Surrogate-model predictions

cobalt aluminide (110)/thallium chloride (110) | ML-r2SCAN+rVV10 (remark: this method failed a lab check: work of separation) | work of separation (WoS): 0.66 J/m²
YAg(110)/tetragonal molybdenum dioxide (100) | ML-r2SCAN+rVV10 | work of separation (WoS): 2.77 J/m²
chromium aluminum carbide (10-10)/TbZn(110) | ML-r2SCAN+rVV10 | work of separation (WoS): 2.51 J/m²
TaRu(110)/sodium bromide (110) | ML-r2SCAN+rVV10 (remark: this method failed a lab check: work of separation) | work of separation (WoS): 0.75 J/m²
zinc oxide (11−20)–palladium(001) interface | ML-r2SCAN+rVV10 (remark: this method failed a lab check: a work of adhesion's change between two substrates) | interfacial cleavage energy: 1.54 J/m²
AlTi4N3(0001)/niobium digermanide (10-10) | ML-r2SCAN+rVV10 | work of separation (WoS): 3.98 J/m²
barium orthoplumbate (110)/sodium peroxide (10-10) | ML-r2SCAN+rVV10 | work of separation (WoS): 1.22 J/m²
tin(110)/ruthenium diboride (001) | ML-r2SCAN+rVV10 | work of separation (WoS): 2.48 J/m²
Fm-3m RbI(100) on Fm-3m BaS(100) | ML-r2SCAN+rVV10 | work of separation (WoS): 0.24 J/m²
TmAu(111)/tungsten carbide (11-20) | ML-r2SCAN+rVV10 | work of separation (WoS): 3.42 J/m²
Cmcm ZrSi2(021) on Pnnm Zr2Se(100) | ML-r2SCAN+rVV10 | work of separation (WoS): 2.15 J/m²
Ti9Se2(100)/Sr2ZnN2(110) | ML-r2SCAN+rVV10 (remark: this method failed a lab check: work of separation) | work of separation (WoS): 2.38 J/m²
potassium tetrachloropalladate(II) (111)/RbYS2(10-11) | ML-r2SCAN+rVV10 | work of separation (WoS): 0.61 J/m²
Cu(111) on Sr-ended SrVO3(001) (cubic perovskite structure) | ML-r2SCAN+rVV10 (remark: this method has passed no lab check, and failed one on pairs that react) | interfacial cleavage energy: 1.04 J/m²
silica(001) [P41212]/Sb2Te2Se(0001) | ML-r2SCAN+rVV10 | work of separation (WoS): 0.63 J/m²
copper(110)/bismuth iridate (111) | ML-r2SCAN+rVV10 | work of separation (WoS): 1.98 J/m²